Surrogate-model predictions

fcc Cu (100) on top of cubic SrMg (110) | estimated r2SCAN+rVV10 | work of separation: 2.07 J/m²
I-42d CuInS2(110) on P21/m PbTi3O7(100) | estimated r2SCAN+rVV10 | work of separation: 0.94 J/m²
Au(111) on Sn-ended Ti2SnC(0001) (211 MAX structure) | estimated r2SCAN+rVV10 (remark: this method has passed no lab check, and failed one on pairs that react) | work of separation: 1.74 J/m²
Pm-3m SrHg(110) on Fm-3m SrF2(110) | estimated r2SCAN+rVV10 (remark: this method failed a lab check: work of separation) | work of separation: 0.97 J/m²
trigonal CaCd₂Sb₂ (0001) on top of hexagonal CaIn₂P₂ (0001) | estimated r2SCAN+rVV10 | work of separation: 1.29 J/m²
cubic ScPt₃ (100) on top of rhombohedral KTbS₂ (101̄4) | estimated r2SCAN+rVV10 (remark: this method failed a lab check: work of separation) | work of separation: 1.57 J/m²
B2 NdZn (111) on top of face-centered cubic Pt (111) | estimated r2SCAN+rVV10 | work of separation: 4.17 J/m²
hexagonal Mg (101̄1) on top of tetragonal Sn (110) | estimated r2SCAN+rVV10 | work of separation: 1.43 J/m²